Learned estimates of DFT results for real and hypothetical materials (not simulated directly):

Calculations on Ti3Cd2Al (Cmmm) with ML-DFT (r2SCAN) yield a dip reflectance of 47.4 %.

With ML-DFT (r2SCAN), we obtain for Y3AuZn8 (No. 12) an E_coh (SOC) of 2.72 eV per atom.

With ML-DFT (r2SCAN), we obtain for Zr5Nb5V6Ru4 (No. 47) a plasmonic quality factor −ε_1/ε_2 at 633 nm of 0.10.

Calculations on PoF4 (No. 15) with ML-r²SCAN+rVV10 shifted to the HSE06 gap yield a limiting efficiency of a 0.5-micrometre-thick solar cell based on the direct absorption spectrum of 0.0 %.

Calculations on ZrVO3 (No. 14) with ML-r²SCAN+U shifted to the HSE06 gap yield a limiting efficiency of a 0.5-micrometre-thick solar cell based on the direct absorption spectrum of 14.0 %.

Calculations on Zn2Si2As3P (No. 5) with ML-r²SCAN shifted to the HSE06 gap yield an absorption coefficient at 589 nm from direct transitions of 0.1 per μm.

With ML-DFT (r2SCAN), we obtain for YSc3Zn2 (No. 26) a mean sound speed of 3.22 km/s.

Calculations on BaLuCuSe3 (Pnma) (at 300 K) with ML-DFT (r2SCAN) yield a C_V of 1.59 MJ/(m³ K).

Calculations on KMnP3O9 (No. 81) with ML-r²SCAN+U and HSE06 yield a highest e_31,f under substrate clamping of 0.246 C m⁻².

With ML-DFT (r2SCAN), we obtain for Ca2CuS3F2 (Pnma) (at 300 K) a C_V of 2.16 MJ/(m³ K).

With ML-r²SCAN with HSE06 band edges, we obtain for W substituting for Ga in GaAl3P4 (No. 215) (in the growth limit that most favours this defect) (remark: further charges may be stable) a formation energy E_f of the defect with charge 0 for a Fermi level at the top of the valence band of 2.57 eV.

Calculations on MoOCl4 (No. 14) with ML-r²SCAN with spin–orbit coupling yield a conduction band spin-splitting energy of 0.0 meV.

Calculations on CaYRu2Si4 (No. 6) with ML-DFT (r2SCAN) yield an elastic constant C13 of 78 GPa.

Calculations on InAlTe3 (No. 146) with ML-r²SCAN and r²SCAN+rVV10 yield an electronic polarisability of 28.9 Å³ per formula unit.

Calculations on Sc6InP2 (No. 71) with ML-DFT (r2SCAN) yield a D(E_F) of 0.63 per eV per atom.

With ML-DFT (r2SCAN), we obtain for CaSn(PO4)2 (No. 147) a predicted E_g^dir (with SOC) of 4.86 eV.